All results below come from a machine-learned surrogate that estimates what the named method would give; none is a calculation or measurement. Some random noise has been added.

Property: interfacial segregation energy (energy at the preferred interface site, taking the semiconductor interior as zero); system: Mg on a host lattice site where Zr₃Au meets Si (110) (remark: an idealized interface); surrogate DFT-r2SCAN value: -2.9 eV.
For the pairing energy for neutral defects (energy cost of separating the pair) of As_B–F_N in c-BN, surrogate DFT-HSE06 yields about 0.9 eV.
[surrogate DFT-r2SCAN] The interfacial segregation energy (energy at the preferred interface site, taking the semiconductor interior as zero) for a single Ta interstitial at the junction of Ta₂Si and Si (001) (remark: an idealized interface) is about -2.39 eV.
What does surrogate DFT-HSE06 give for the complex binding energy (positive means attraction) for neutral defects of interstitial Mn paired with substitutional Cu (Mn_i–Cu_Ge) in diamond-cubic Ge (Fd-3m, cubic)? about 2.2 eV.
For the binding energy of the added interstitial of a complex of one vacancy and two S on adjoining lattice sites in diamond-cubic Ge (Fd-3m) after capturing the Zr_i defect (remark: all defects neutral), surrogate DFT-HSE06 yields 3.3 eV.
We consider a substitutional Ga atom at the Ge (001) face beneath a layer of VRh (remark: an idealized interface), for which the surrogate DFT-r2SCAN best-site segregation energy is -0.73 eV.
This section concerns the Cr (110)/bixbyite-structured Y₂O₃ (110) interface after the addition of 0.58 ML of Mn (remark: this method failed a lab check: a work of adhesion's change between two substrates), whose relaxed interfacial work of separation in surrogate r2SCAN+rVV10 is about 2.32 J m⁻².
For an interstitial N atom sitting between the PdGe film and the Si (111) surface (remark: an idealized interface), we find the surrogate DFT-r2SCAN energy of segregation (dopant at the optimal interface site minus dopant in the semiconductor) to be -1.3 eV.
For a film of Al (111) on HfO₂ (001) (tetragonal zirconia type) with 5.5 F atoms per square nanometre at the interface (remark: this method failed a lab check: a work of adhesion's change between two substrates), the surrogate r2SCAN+rVV10 relaxed film-substrate work of separation is about 1.7 J m⁻².
The surrogate DFT-r2SCAN data give the interfacial segregation energy (energy at the preferred interface site, taking the semiconductor interior as zero) for an interstitial Cr atom at the buried interface of CaBi₂ (relaxed from COD 7226121)-covered Si (001) (remark: an idealized interface) as -1.2 eV.
If you need the binding energy of the complex (neutral pair from neutral constituents, positive = bound) for a nearest-neighbor Pt_Si–Te_N pair in β-silicon nitride (P63/m), surrogate DFT-HSE06 gives 6.2 eV.
Note on a Bi substitutional complexed with a Zr interstitial defect in Si: binding energy Eb (neutral defects, positive if bound) with surrogate DFT-HSE06 is 0.3 eV.
System: one Al atom in place of a host Si atom at the PtIn₂/Si (111) interface (remark: an idealized interface); functional: surrogate DFT-r2SCAN; interface segregation energy (lowest-energy interface site minus semiconductor bulk site): -1.7 eV.
Here the binding energy (positive if they attract) (between neutral defects) for a W–C defect pair ($\mathrm{W_{i}}$–$\mathrm{C_{Ge}}$) in zinc-blende Si$_{0.5}$Ge$_{0.5}$ (No. 216, an ordered alloy) is given by surrogate DFT-HSE06 as 0.48 eV.
The surrogate DFT-r2SCAN number for the dopant segregation energy of Sr (fcc) on Si (111) with Al at an interstitial site at the interface (remark: an idealized interface) is -3.0 eV.
When an interface between amorphous Ba₀.₈La₀.₂O₁.₁ and Si (001) containing Nb at an interstitial site (remark: an idealized interface; a learned potential made the glass) is treated with surrogate DFT-r2SCAN, the segregation energy (energy change on moving the dopant from inside the semiconductor to its most stable interface site) is -0.1 eV.
Result for an interface holding 12.8 atoms of C per square nanometre between TiN (001) and fluorite-structured ThO₂ (110) (remark: not checked against measurements), surrogate DFT-r2SCAN level, relaxed separation work (lower of the values for leaving the impurity on the film or on the substrate): 0.34 J m⁻².
For a system consisting of Ba (110) on bixbyite-structured Sc₂O₃ (110) with C at 1.12 monolayer coverage trapped beneath the film (remark: this method failed a lab check: a work of adhesion's change between two substrates), the surrogate r2SCAN+rVV10 interfacial work of separation is 0.7 J m⁻².
